ML estimates for materials that may not exist (not calculations)

ML-DFT-r2SCAN run on RbTh2O2S(0001) surface in P-3m1, no. 164 finished: workfunction = 2.3 eV
ML-DFT-r2SCAN run on LaPdAl4 in Pmma, (011) surface finished: workfunction = 3.3 eV